Approximate values from a learned model for real and hypothetical materials (not calculations):

ML-r2SCAN meta-GGA run on Sr3CrO6 in Cmc21, no. 36 finished: average electron effective mass = 14.1 m₀
ML-r2SCAN meta-GGA run on YNiO2 in P63/mmc finished: average linear thermal expansion coefficient at room temperature = 3.6 ppm/°C
ML-r2SCAN+rVV10 run on V(110)/WB(112) (remark: this method failed a lab check) finished: work of separation W_sep = 5.29 J/m^2
ML-r2SCAN meta-GGA run on non-crystalline Fe0.56W0.38Ta0.06 (remark: a learned potential made the glass; the modulus is about 15% above a fully relaxed glass's) finished: elastic modulus = 176 GPa
ML-r2SCAN+rVV10 run on SrHfMo2O10 in P-62m, no. 189 finished: formation energy from the elements = -2.43 eV/atom
ML-HSE06 hybrid DFT run on Cs2HfO3 in Cmc21 finished: predicted bandgap = 4.99 eV
ML-r2SCAN meta-GGA run on MnRuRhSb in I-4m2, neutral Rh vacancy, Rh-rich finished: defect formation enthalpy ΔH_f = 0.99 eV
ML-r2SCAN+rVV10 run on SrLuAgTe3 in Cmcm, no. 63 finished: B_0 = 41.6 GPa